Estimates from a network trained on simulations for known or invented materials (not first-principles results):

Calculations on Al0.6875Ga0.3125As0.75P0.25/Si0.125Ge0.875 on GaAs(001) with ML-HSE06 + SOC (remark: this method failed a lab check) yield a conduction band offset ΔEc (positive if lower in Al0.6875Ga0.3125As0.75P0.25) of -0.03 eV.

Calculations on the AlAs0.25P0.75/Al0.5Ga0.5As0.0625P0.9375 heterojunction (substrate: GaAs(001)) with ML-HSE06 + SOC (remark: this method failed a lab check) yield a conduction band offset ΔEc (positive if lower in AlAs0.25P0.75) of 0.15 eV.